Formula	Symmetry	Theory	Estimated energy band gap [eV]
SnAs$_{2}$Se$_{3}$	#92	ML-HSE06	1.02
Cs$_{2}$Mg$_{2}$Ga$_{2}$Mo$_{3}$O$_{15}$	#2	ML-HSE06	5.36
Ba3RhN	Pnma	ML-HSE06	0.69
Ba$_{2}$Ga$_{2}$SeS$_{4}$	#164	ML-HSE06+D3	0.76
Ba$_{4}$Cd$_{3}$NiH$_{12}$F$_{4}$	#2	ML-HSE06	2.99
K$_{2}$CaSn$_{3}$P$_{2}$S$_{10}$	#156	ML-HSE06	2.23
ScBi$_{3}$O$_{6}$	#72	ML-HSE06 with spin-orbit coupling	2.79
Mn$_{2}$P$_{3}$	#12	ML-HSE06	0.00